# Approximate values from a learned model

## V₃Al₄Y₂O₁₅ (P1̄, triclinic)
ML-r²SCAN results
E_form: -3.19 eV atom⁻¹